Learned estimates of DFT results for known or invented materials (not calculations)

Compound & Space group & Functional & Energy of formation [eV per atom] \\
\hline
Cd3BeON2 & P4/mmm & ML-r2SCAN meta-GGA & -0.4 \\
ordered Hf$_{0.5}$Zr$_{0.5}$Ni$_{2}$In & P3m1 & ML-r2SCAN meta-GGA & -0.4 \\
Na$_{2}$Mn$_{2}$S$_{3}$ & Cm & ML-r2SCAN+rVV10 & -1.2 \\
ScTi$_{3}$Zn$_{3}$Pd$_{5}$ & Ia$\bar{3}$d & ML-r2SCAN meta-GGA & -0.6 \\